| Formula | Symmetry | Case | Method | Median mean free path of heat carriers [nm] |
|---|---|---|---|---|
| Y2CuHfO6 | Cmmm | 300 K | ML-r²SCAN | 24.2 |
| AlLa2OsO6 | P21/c | 300 K | ML-r²SCAN | 35.7 |
| Ca2MgBiSb | Cmc21 | 300 K | ML-r²SCAN+rVV10 | 27.1 |
| Ba2O3 | I41md | at 300 K | ML-r²SCAN+rVV10 | 5.8 |
| TlNbOBr4 | C2 | 300 K | ML-r²SCAN+rVV10 | 3.58 |
| ZnBe2SeS2 | Cmc21 | 300 K | ML-r²SCAN | 255 |
| GdH2F | R-3m | 300 K | ML-r²SCAN+rVV10 | 30.0 |
| CaCNiTi3O9 | P3 | at 300 K | ML-r²SCAN+U | 22.5 |